# Learned estimates of DFT results for possibly hypothetical materials (not simulated directly)

Calculations on Y(NO3)3 [P21/c, no. 14] with ML-r2SCAN+rVV10 shifted to the HSE06 gap yield an onset of direct absorption at 10 per μm of 6.0 eV.

With ML-r2SCAN shifted to the HSE06 gap, we obtain for Li3NpTe4 [P2/c, no. 13] an onset of direct absorption at 10 per μm of 1.0 eV.

Calculations on Mg14ZnPO16 [P4/mmm, no. 123] with ML-r2SCAN+U shifted to the HSE06 gap yield an onset of direct absorption at 10 per μm of 3.6 eV.

Calculations on SrCa(CN2)Cl2 [I-4] with ML-r2SCAN shifted to the HSE06 gap + SOC yield an onset of direct absorption at 10 per μm of 6.2 eV.